Properties predicted by machine learning for possibly hypothetical materials (not simulated directly).

When Sn3Mg3Sb2AsP3 (Pnnm) is calculated with ML-r2SCAN+rVV10, the stiffness coefficient c66 is 24 GPa.
When intermetallic Zr2Ir2In (P4/mbm) is calculated with ML-r2SCAN meta-GGA, the stiffness coefficient c66 is 69 GPa.
When intermetallic CaY3Mg2 (P4/mmm) is calculated with ML-r2SCAN meta-GGA, the stiffness coefficient c66 is 32 GPa.
We ran ML-r2SCAN meta-GGA on intermetallic La3Y8Nb7Rh22 (Cm) and found that its stiffness coefficient c66 is 45 GPa.
When chromium tin molybdenum oxide (CrSnMoO6) (P42nm) is calculated with ML-r2SCAN+U, the stiffness coefficient c66 is 220 GPa.
We ran ML-r2SCAN meta-GGA on yttrium scandium germanide (Y8ScGe8) (Amm2) and found that its stiffness coefficient c66 is 87 GPa.
We ran ML-r2SCAN meta-GGA on ZnCoPt3O8 (P21212) and found that its stiffness coefficient c66 is 90 GPa.
We ran ML-r2SCAN meta-GGA on LaZr2NiCu2Al3 (Amm2) and found that its stiffness coefficient c66 is 78 GPa.
When Ni2Sc7Hf14Ho5Sb8 (Amm2) is calculated with ML-r2SCAN meta-GGA, the stiffness coefficient c66 is 72 GPa.
When C18H20Sr2N10O12 (P-1) is calculated with ML-r2SCAN+rVV10, the stiffness coefficient c66 is 13 GPa.
When BaIn11Au (Pbam) is calculated with ML-r2SCAN meta-GGA, the stiffness coefficient c66 is 10 GPa.
When IrSbS (Pca21) is calculated with ML-r2SCAN meta-GGA, the stiffness coefficient c66 is 87 GPa.
When intermetallic Th8GaBi3 (C2/c) is calculated with ML-r2SCAN meta-GGA, the stiffness coefficient c66 is 37 GPa.
When InAl4MnSe2O16 (P-1) is calculated with ML-r2SCAN+U, the stiffness coefficient c66 is 105 GPa.
We ran ML-r2SCAN+rVV10 on potassium dithiomolybdate (K2MoO2S2) (C2/c) and found that its stiffness coefficient c66 is 9 GPa.
We ran ML-r2SCAN meta-GGA on Y5MgSi2Ni3Sn4 (P-4m2) and found that its stiffness coefficient c66 is 61 GPa.